1. Co₃Pu₂Si (P6₃/mmc, no. 194), Pu/Co site exchange, charge: 0: ML-r2SCAN meta-GGA ΔE for site exchange of a nearby atom pair 2.36 eV
2. Ir₃Mn₇Ni₂Pt₈Ti₂₄ (P3̄m1, no. 164), Mn/Ti site exchange, charge: 0: ML-r2SCAN meta-GGA ΔE for site exchange of a nearby atom pair 0.14 eV
3. CuMg₃Te₄ (P4̄3m, no. 215), Mg/Cu site exchange, charge: 0: ML-r2SCAN+rVV10 ΔE for site exchange of a nearby atom pair -0.04 eV
4. MoO₆Si₂ (C2/c, no. 15), Si/Mo site exchange, charge: 0: ML-r2SCAN+U ΔE for site exchange of a nearby atom pair 2.11 eV
5. AuMnPd (P1, no. 1), Au/Pd site exchange, charge: 0: ML-r2SCAN meta-GGA ΔE for site exchange of a nearby atom pair 0.06 eV
6. CuNbPd₂S₄ (Fddd, no. 70), Cu/Nb site exchange, charge: 0: ML-r2SCAN+rVV10 ΔE for site exchange of a nearby atom pair 2.15 eV
7. LiMgN₄WY (P2₁/c, no. 14), Li/W site exchange, charge: 0: ML-r2SCAN meta-GGA ΔE for site exchange of a nearby atom pair 3.75 eV
8. ordered Zn₀.₅Cd₀.₅Ir₂O₄ (Fd3̄m, no. 227), O/Ir site exchange, charge: 0: ML-r2SCAN meta-GGA ΔE for site exchange of a nearby atom pair 4.37 eV
9. Al₃As₄Y (P4̄3m, no. 215), Y/Al site exchange, charge: 0: ML-r2SCAN+rVV10 ΔE for site exchange of a nearby atom pair 1.91 eV
10. Mo₆O₈Sb (Fm3̄m, no. 225), Mo/Sb site exchange, charge: 0: ML-r2SCAN meta-GGA ΔE for site exchange of a nearby atom pair 1.62 eV
11. Hf₄PRh (P4/mcc, no. 124), Rh/Hf site exchange, charge: 0: ML-r2SCAN meta-GGA ΔE for site exchange of a nearby atom pair 2.34 eV
12. CuFeRh₄S₈ (F4̄3m, no. 216), Cu/Rh site exchange, charge: 0: ML-r2SCAN meta-GGA ΔE for site exchange of a nearby atom pair 1.17 eV
13. BaSr₂Zn₄ (Immm, no. 71), Ba/Sr site exchange, charge: 0: ML-r2SCAN meta-GGA ΔE for site exchange of a nearby atom pair -0.02 eV
14. Ni₄PtTi (F4̄3m, no. 216), Ti/Pt site exchange, charge: 0: ML-r2SCAN meta-GGA ΔE for site exchange of a nearby atom pair 1.19 eV
15. Cd₂MgNpO₆ (Pm, no. 6), O/Np site exchange, charge: 0: ML-r2SCAN+U ΔE for site exchange of a nearby atom pair 9.07 eV
16. germanium oxide (P2₁, no. 4), Ge/O site exchange, charge: 0: ML-r2SCAN+rVV10 ΔE for site exchange of a nearby atom pair 8.27 eV